# Properties predicted by machine learning for possibly hypothetical materials

formula	space group	case	method	remark	(+1/0) defect level above the top of the valence band [eV]
Na₂HfF₆ (sodium hafnium fluoride)	P-3m1	O on the F site (O_F)	ML-DD-RSH-CAM	further charges may be stable	4.64
TaVO5	P21/c	Si on V's site	ML-DD-RSH-CAM	further charges may be stable	1.06
ErPO₄	I4₁/amd	C on the O site (C_O)	ML-r²SCAN with HSE06 band edges	further charges may be stable; 4f levels left out	2.42
Zn3Te2S	Cc	interstitial Te	ML-DFT-HSE06	further charges may be stable	0.47
MgAg₂SiSe₄	Pmn2₁	Al on the Mg site (Al_Mg)	ML-DD-RSH-CAM	further charges may be stable	2.40
MgPbO₃ (magnesium lead oxide)	R3c	native O interstitial (Oᵢ)	ML-r²SCAN with HSE06 band edges	further charges may be stable	1.32
InGaN₂ (indium gallium nitride)	Pmc2₁	Si on the Ga site (Si_Ga)	ML-DFT-HSE06	further charges may be stable	1.55
ordered inverse spinel SnZn₂O₄	P4₁22	H interstitial (Hᵢ)	ML-r²SCAN with HSE06 band edges	further charges may be stable	3.25
GaAl2P3	Cc	C on P's site	ML-DFT-HSE06	further charges may be stable	0.01
As₂SeO₇	Pmn2₁	Rh on the As site (Rh_As)	ML-DD-RSH-CAM	further charges may be stable	2.02
Al₂O₃ (aluminum oxide)	C2/m	Mg on the Al site (Mg_Al)	ML-DFT-HSE06	further charges may be stable	0.01
As₆P₂Se₁₁	R3c	Se vacancy (V_Se)	ML-r²SCAN+rVV10 with HSE06 band edges	further charges may be stable	0.53